Compound	Symmetry	Case	Functional	Remark	Result
YMgAlB2O7	P-1	antisite B on the Al sublattice, Δμ at the growth limit of lowest defect ΔH_f	ML-r²SCAN with HSE06 band edges	further charges may be stable	ΔH_f (E_F = E_VBM + E_g/2) 1.7 eV
NiBr2	R-3m	temp. 300 K	ML-r²SCAN+U+rVV10	-	κ_lat without phonon-isotope scattering 8 W/m-K
Mn4OGeSi4	R3m	-	ML-GGA-PBEsol	-	G-modulus 104 GPa
junction between In0.375Al0.125Ga0.5As0.375Sb0.625 and Ga0.5625Al0.4375Sb (substrate: GaSb(110))	-	-	ML-HSE06 + spin-orbit coupling	this method failed a lab check	VBO (In0.375Al0.125Ga0.5As0.375Sb0.625 − Al0.4375Ga0.5625Sb) 0.0 eV
Hf3Si21Ir8Ru16	C222_1	-	ML-r²SCAN+rVV10	-	CBM effective mass 0.8 mₑ
amorphous Ge27In73	-	-	ML-r²SCAN with HSE06's shift	a learned potential made the glass; this method failed a lab check	predicted Tauc optical gap 0.6 eV
CaPdPt2O6	Cmmm	(100) surface	ML-r²SCAN	-	surface energy 1.7 J m⁻²
a-Sm0.8Mg0.2O1.4/GaN insulator-semiconductor interface	-	-	ML-r²SCAN with hybrid band edges	a learned potential made the glass; this method failed a lab check; 4f levels left out	conduction band offset (Sm0.8Mg0.2O1.4 relative to GaN) 1.3 eV
a-Si0.44B0.4Sr0.16O1.64	-	-	ML-r²SCAN with HSE06's shift	a learned potential made the glass; this method failed a lab check	predicted Tauc optical gap 7.0 eV
La3Au4Sn7	C2/m	-	ML-r²SCAN	-	G-modulus 26 GPa
Na(110) on top of Ta2O5(111)	-	-	ML-r²SCAN+rVV10	this method failed a lab check	ideal work of separation 1.0 J m⁻²
WSSe monolayer (S side down)/CoSi2(110)	-	-	ML-r²SCAN+rVV10	-	unrelaxed separation energy per unit area 0.6 J m⁻²
BaSi6 on Si(111), with segregated Mg	-	-	ML-r²SCAN	-	interface energy 0.0 J m⁻²
AlOCl	P-3m1	-	an ML model of an optimally tuned hybrid with spin-orbit coupling	-	predicted bandgap energy 8.9 eV
Ba6ZrSn2Te2O16	P2	antisite Zr on the Ba sublattice, Δμ at the growth limit of lowest defect ΔH_f	ML-r²SCAN with HSE06 band edges	further charges may be stable	ΔH_f (E_F = E_VBM + E_g/2) 3.1 eV
Ag6Pt2O9	I41/amd	-	ML-r²SCAN	-	formation energy per atom -0.3 eV atom⁻¹